ML estimates for real and hypothetical materials (not simulated directly):

Formula; Symmetry; Case; Theory; Remark; Result
CoSi2(111)/1L phosphorene; -; -; ML-r2SCAN+rVV10; -; unrelaxed work of separation 1.28 J/m²
SnO(001) [P4/nmm]/Sr2TiO4(001) [I4/mmm] heterostructure; -; -; ML-r2SCAN+rVV10 with HSE06 band edges; -; valence offset (film less substrate) 0.83 eV
monoclinic LiAlSi4O10; P2/c; interstitial oxygen, under the most favorable growth conditions for the defect; ML-r2SCAN with HSE06 band edges; further charges may be stable; formation energy with Fermi level in mid gap 2.28 eV
Cu2CdGeTe4(110) [I-42m] with a Zr9S2(110) [I41/amd] overlayer; -; -; ML-r2SCAN+rVV10 with HSE06 band edges; this method failed a lab check; electron barrier 0.20 eV
rhombohedral Al6CuAs3Se5; R-3m; -; ML-r2SCAN+rVV10; -; shear modulus 27.2 GPa
monoclinic C14H19LaO5S; P21; -; ML-HSE; -; estimated band gap 4.97 eV
Hf7ZrSn8Te32; P42212; -; ML-r2SCAN+rVV10; -; mean electron effective mass 0.41 electron masses
K2TaVO6; I4/mmm; -; ML-r2SCAN+U and HSE06; -; electronic permittivity 5.05